{"formula": "Nb3O24P6Y", "sg": "#146", "xc": "ML-r2SCAN meta-GGA", "static permittivity": 11}
{"formula": "titanium (Ti)", "sg": "#194", "case": "dilute Bi dopant", "xc": "ML-r2SCAN meta-GGA", "heat of solution from its element [eV]": -0.4}